Estimates, from a fitted model

Columns: ML-estimated forbidden gap [eV]; ML-estimated static dielectric constant; ML-estimated melting point [K]; ML-estimated formation enthalpy per atom [eV/atom]
La₀.₀₃Ba₀.₁₉₄Sr₀.₇₂₉₄Mg₀.₀₄₆₆SnO₃ | 4.2, 19.0, 2000, -2.61
GaAs0.6Sb0.4 | 0.8, 14.7, 1100, -0.32
Re₂F₅O₄ | 3.9, 4.75, 410, -1.91
B4H16N2Se11 | 2.8, 5.8, 520, -0.33
In0.23Ga0.77Sb | 0.52, 16.2, 890, -0.19
La₂CaSnO₆ (space group P2₁/m, #11) | 4.4, 19.8, 2300, -3.21
Sb₃Se₄ | 1.1, 88, 850, -0.25
Ag₃SBr₀.₅₄I₀.₄₆ | 1.0, 15.1, 930, -0.23
Ba₀.₉₅Pb₀.₀₅Br₂ | 5.6, 9.6, 1100, -2.51
Nb1.128S1.84O0.16 | 0.28, 20.5, 1600, -1.31
WBr₂O | 1.5, 8.1, 880, -1.15
Li₂Sc₆ZnSi₂S₁₅ | 2.5, 14.2, 1400, -1.71
CeBrO | 3.1, 13.2, 1800, -3.29
DyFeS3 | 0.8, 20.2, 1500, -1.45
Nb₀.₁Sn₀.₉S₂ | 1.8, 17.2, 1000, -0.56
Li₃Ga₀.₆B₅.₄PO₁₃ | 7.0, 6.1, 1200, -2.64
Ho2ZrS5 | 1.5, 24.4, 1800, -2.13
SrNd₂Ti₃O₁₀ | 3.3, 59, 2000, -3.53
Mg₂SnSe₄ (space group I4/mmm, #139) | 1.7, 11.9, 1200, -1.01
Rb₂ZnSn₃S₈ | 2.6, 9.4, 980, -0.86
SnH₅CI₁.₈₉Br₁.₁₁N₂ | 1.8, 7.1, 520, -0.33
Rb₂ZnAg₄GeS₆ | 2.2, 9.2, 1000, -0.66
Gd₃Si₂S₈Cl | 3.1, 13.4, 1500, -1.74
TbSi₃P₅ | 1.1, 17.0, 1500, -0.58